Learned estimates of DFT results for known or invented materials.

La5Ga6Cu2Pt [P4/mcc, #124] was studied in ML-DFT (r2SCAN), where its optical dielectric constant (real part, 633 nm) equals -3.